Output of a DFT surrogate for materials that may not exist (not first-principles results)

ML-DFT-r2SCAN run on LaTi6ZnCo4Pt10 (R-3m) finished: bulk modulus = 181 GPa
an ML model of a dielectric-dependent hybrid + SOC run on junction between KTaO₃ and YLuO₃ grown on SrGeO₃(001) (remark: this method failed a lab check) finished: electron barrier from the first layer into the second = 3.18 eV
ML-DFT-r2SCAN run on Zr₀.₅₁Si₀.₃₆Al₀.₁₃O₁.₉₄ glass (remark: a learned potential made the glass) finished: static dielectric constant = 12.3
ML-DFT-r2SCAN run on Nb3In on AlGaAs2(001) finished: interface energy = 0.52 J/m²
ML-r²SCAN+rVV10 with HSE06 band edges run on triclinic Nb₂Se₉(001) with a CsCl-type HoHg(110) overlayer (remark: this method failed a lab check; 4f levels left out) finished: electron barrier = 0.55 eV
ML-DFT-r2SCAN run on Ag2PdLi (Imm2) finished: formation energy = -0.21 eV/atom
ML-DFT-r2SCAN run on SnGaMgS₄ (P3m1, No. 156) finished: formation energy = -0.88 eV/atom
ML-DFT-r2SCAN run on ZnAuPd₂ (Fm-3m, No. 225), neutral Zn vacancy defect, Zn-rich finished: formation energy = 2.27 eV
ML-DFT-r2SCAN run on Au₅LaSi₂ (Immm, No. 71) finished: estimated band gap = 0.00 eV
ML-DD-RSH-CAM run on Ca₄SrP₈ (C2/m, No. 12), C replacing P (remark: further charges may be stable) finished: transition level above valence band (0/-1) = 0.83 eV
ML-r²SCAN+rVV10 run on amorphous Sr63Sc29Al8 oxynitride with 31% N (remark: a learned potential made the glass) finished: formation energy = -2.58 eV/atom
ML-DFT-r2SCAN run on Sb₀.₅₂Te₀.₂₃S₀.₂₁Si₀.₀₄ glass (remark: a learned potential made the glass) finished: static dielectric constant = 34.0